Neural-network predictions for real and hypothetical materials.

ML-r²SCAN+rVV10 with HSE06 band edges run on Ag3NbSe2S2 [Cmm2], Mn on Nb's site (remark: further charges may be stable) finished: (-/0) charge transition level below the CBM = 1.53 eV